Surrogate-model predictions for known or invented materials (not simulated directly):

compound, symmetry, theory, remark, highest phonon wavenumber at q = 0 (without LO–TO splitting) [cm⁻¹]
Rb2Mg(CO3)2, R-3m, ML-r²SCAN, without LO-TO splitting, 1438
GaVO4 (gallium vanadate), C2/m, ML-r²SCANh, without LO-TO splitting, 977
RbLiPbF6, I2_12_12_1, ML-r²SCAN+U, without LO-TO splitting, 546
Y4SnSe7, Pc, ML-r²SCAN, without LO-TO splitting, 218